{"compound": "hexagonal ScB2(10-11)/monoclinic Sb2AsS2(20-1) interface", "method": "ML-r2SCAN+rVV10", "remark": "this method failed a lab check", "work of separation per unit area [J m⁻²]": 1.36}